Machine-learning estimates, not calculations

ML-predicted HSE06 hybrid DFT predicts that the (Cd_Hf + Cu_i) complex in monoclinic HfO2 (remark: shallow levels aren't counted) has a transition level ε(2+/1+) measured from the VBM of 0.29 eV.